Surrogate-model predictions

CuAu-I ordered In₀.₅Ga₀.₅As (space group P4̄m2), defect pair of Be incorporated on the Ga sublattice and a Mn interstitial, ordered arrangement of the alloy atoms / surrogate HSE06 (remark: shallow levels aren't counted) / charge-state transition level (+1/0) referenced to the VBM: 0.58 eV
rutile GeO₂ (space group P4₂/mnm), defect pair of C incorporated on the Ge sublattice and Sc incorporated on the Ge sublattice / surrogate HSE06 (remark: shallow levels aren't counted) / charge-state transition level (0/-1) referenced to the VBM: 1.02 eV
AlN, defect pair of Mo incorporated on the Al sublattice and W incorporated on the Al sublattice / ML-predicted HSE06 (remark: shallow levels aren't counted) / charge-state transition level (0/-1) referenced to the VBM: 4.47 eV
m-ZrO₂, defect pair of Sc incorporated on the Zr sublattice and a Co interstitial / ML-estimated HSE06 (remark: shallow levels aren't counted) / charge-state transition level (0/-1) referenced to the VBM: 4.17 eV
anatase TiO₂ (space group I4₁/amd), defect pair of Br incorporated on the O sublattice and Li incorporated on the Ti sublattice / ML-predicted HSE06 (remark: shallow levels aren't counted) / charge-state transition level (0/-2) referenced to the VBM: 1.68 eV
quartz (SiO₂) (space group P3₂21), defect pair of Ga incorporated on the Si sublattice and a Cr interstitial / estimated HSE06 (remark: shallow levels aren't counted) / charge-state transition level (0/-1) referenced to the VBM: 5.91 eV
corundum (Al₂O₃), defect pair of Be incorporated on the Al sublattice and C incorporated on the O sublattice / ML-HSE06 (remark: shallow levels aren't counted) / charge-state transition level (+3/+2) referenced to the VBM: 2.6 eV
InGaZnO₄ (space group P2/m), defect pair of Ge incorporated on the Ga sublattice and a missing Ga atom, ordered arrangement of the alloy atoms / surrogate HSE06 (remark: shallow levels aren't counted) / charge-state transition level (+1/-1) referenced to the VBM: 1.29 eV
wurtzite GaN (space group P63mc), W on Ga's site next to interstitial Mn / surrogate HSE06 (remark: shallow levels aren't counted) / charge-state transition level (+3/+2) referenced to the VBM: 1.08 eV
cubic Sc₂O₃, defect pair of Te incorporated on the O sublattice and a vanadium interstitial / ML-HSE06 (remark: shallow levels aren't counted) / charge-state transition level (-2/-3) referenced to the VBM: 5.7 eV
zinc-blende GaSb (space group F-43m), C on Ga's site next to interstitial Be / ML-HSE06 (remark: shallow levels aren't counted) / charge-state transition level (+1/0) referenced to the VBM: 0.56 eV
GaAs, defect pair of N incorporated on the As sublattice and a Mn interstitial / ML-predicted HSE06 (remark: shallow levels aren't counted) / charge-state transition level (+1/0) referenced to the VBM: 0.88 eV
HfO₂ (space group Pca2₁), defect pair of Ta incorporated on the Hf sublattice and a C interstitial / ML-estimated HSE06 (remark: shallow levels aren't counted) / charge-state transition level (-3/-5) referenced to the VBM: 5.6 eV
ZnO, defect pair of Be incorporated on the Zn sublattice and Li incorporated on the Zn sublattice / ML-predicted HSE06 (remark: shallow levels aren't counted) / charge-state transition level (0/-1) referenced to the VBM: 0.62 eV
beta-Ga₂O₃ (space group C2/m), defect pair of B incorporated on the Ga sublattice and Mo incorporated on the Ga sublattice / ML-estimated HSE06 (remark: shallow levels aren't counted) / charge-state transition level (+1/0) referenced to the VBM: 3.19 eV
4H-SiC (space group P63mc), Te on Si's site next to interstitial Co / ML-HSE06 (remark: shallow levels aren't counted) / charge-state transition level (+3/+2) referenced to the VBM: 1.31 eV
beta-Si₃N₄, defect pair of C incorporated on the N sublattice and a K interstitial / ML-estimated HSE06 (remark: shallow levels aren't counted) / charge-state transition level (+2/+1) referenced to the VBM: 0.45 eV
cubic Y₂O₃ (space group Ia3̄), defect pair of B incorporated on the Y sublattice and I incorporated on the O sublattice / ML-estimated HSE06 (remark: shallow levels aren't counted) / charge-state transition level (+3/+2) referenced to the VBM: 0.84 eV
MgO (space group Fm-3m), C on O's site next to interstitial Na / estimated HSE06 (remark: shallow levels aren't counted) / charge-state transition level (+1/0) referenced to the VBM: 2.91 eV
2H-WSe₂ (space group P6₃/mmc), defect pair of Al incorporated on the W sublattice and a K interstitial / estimated HSE06 (remark: shallow levels aren't counted) / charge-state transition level (0/-1) referenced to the VBM: 0.24 eV
diamond (C), defect pair of Li at a substitutional site and P at a substitutional site / ML-estimated HSE06 (remark: shallow levels aren't counted) / charge-state transition level (-1/-2) referenced to the VBM: 3.42 eV
CdTe, defect pair of a missing Te atom and a vanadium interstitial / surrogate HSE06 (remark: shallow levels aren't counted) / charge-state transition level (+1/0) referenced to the VBM: 1.35 eV
GaP, defect pair of Sr incorporated on the Ga sublattice and a missing Ga atom / estimated HSE06 (remark: shallow levels aren't counted) / charge-state transition level (0/-1) referenced to the VBM: 0.75 eV
h-BN (space group P6₃/mmc), defect pair of La incorporated on the B sublattice and Re incorporated on the B sublattice / ML-estimated HSE06 (remark: shallow levels aren't counted) / charge-state transition level (+1/0) referenced to the VBM: 3.26 eV
Si, defect pair of a Fe interstitial and a Li interstitial / estimated HSE06 (remark: shallow levels aren't counted) / charge-state transition level (+2/+1) referenced to the VBM: 0.31 eV
rhombohedral LaAlO₃ (space group R3̄c), defect pair of Mo incorporated on the La sublattice and Zr incorporated on the Al sublattice / surrogate HSE06 (remark: shallow levels aren't counted) / charge-state transition level (+1/0) referenced to the VBM: 4.41 eV
hafnon (HfSiO₄), defect pair of Ag incorporated on the Hf sublattice and Mg incorporated on the Si sublattice / ML-HSE06 (remark: shallow levels aren't counted) / charge-state transition level (0/-1) referenced to the VBM: 1 eV
ordered Hf₀.₅Zr₀.₅O₂ (space group Pc), defect pair of Mn incorporated on the Zr sublattice and a F interstitial, ordered arrangement of the alloy atoms / ML-predicted HSE06 (remark: shallow levels aren't counted) / charge-state transition level (-3/-4) referenced to the VBM: 4.64 eV
diamond-cubic Ge (space group Fd-3m), Zn on Ge's site next to Zn on Ge's site / ML-estimated HSE06 (remark: shallow levels aren't counted) / charge-state transition level (-3/-4) referenced to the VBM: 0.7 eV
2H-WS₂, defect pair of As incorporated on the S sublattice and Mo incorporated on the W sublattice / ML-predicted HSE06 (remark: shallow levels aren't counted) / charge-state transition level (0/-1) referenced to the VBM: 0.35 eV
zircon (ZrSiO₄), defect pair of Mg incorporated on the Si sublattice and a missing O atom / ML-HSE06 (remark: shallow levels aren't counted) / charge-state transition level (+2/0) referenced to the VBM: 0.97 eV
rutile SnO₂, defect pair of Ca incorporated on the Sn sublattice and Na incorporated on the Sn sublattice / surrogate HSE06 (remark: shallow levels aren't counted) / charge-state transition level (-2/-3) referenced to the VBM: 1.97 eV